| formula | space group | functional | formation enthalpy [eV/atom] |
|---|---|---|---|
| cubic Sc2PdMg | Im-3 | ML-r2SCAN meta-GGA | -0.46 |